Surrogate-model predictions

baddeleyite-type HfO2, complex formed by interstitial Li and interstitial O (Li_i–O_i) by surrogate HSE06 -> pairing energy (Fermi level at the host's own trapped hole's level, isolated defects minus complex) -0.85 eV